Values estimated by a neural network for possibly hypothetical materials (not first-principles results):

When Co3 Mn3 S8 [R-3m] is calculated with ML-HSE06, the predicted VBM–CBM gap is 0.0 eV. When K5Ce2(SeO4)6·H2O [Cc] is calculated with ML-HSE06, the predicted VBM–CBM gap is 3.1 eV. We ran ML-HSE06 on Co2 I8 Li1 Rb3 [P-3m1] and found that its predicted VBM–CBM gap is 3.3 eV. We ran ML-HSE06 on Ag2BiO3 [Pnn2] and found that its predicted VBM–CBM gap is 1.5 eV. When Fe3 In1 Mg2 Nb1 O10 [P21] is calculated with ML-HSE06, the predicted VBM–CBM gap is 1.8 eV. We ran ML-HSE06 on CsDy(SeO4)2 [Cmcm] (remark: 4f levels left out) and found that its predicted VBM–CBM gap is 5.9 eV. We ran ML-HSE06 on Mg1 O7 Pd3 [I41/amd] and found that its predicted VBM–CBM gap is 2.5 eV. When Gd8 N4 S3 Se3 [C2/c] is calculated with ML-G0W0 with spin-orbit coupling, the predicted VBM–CBM gap is 2.5 eV. We ran ML-HSE06 on In1 Mn1 O4 [I41/amd] and found that its predicted VBM–CBM gap is 2.7 eV. When O8 Rb1 Se2 Y1 [P-1] is calculated with ML-HSE06, the predicted VBM–CBM gap is 5.9 eV. When Ge1 In1 La2 Se7 Sn1 [Cmmm] is calculated with ML-HSE06, the predicted VBM–CBM gap is 0.0 eV. When As2 O8 Rb1 Ta1 [C2/m] is calculated with an ML model of an optimally tuned hybrid with spin-orbit coupling, the predicted VBM–CBM gap is 6.4 eV.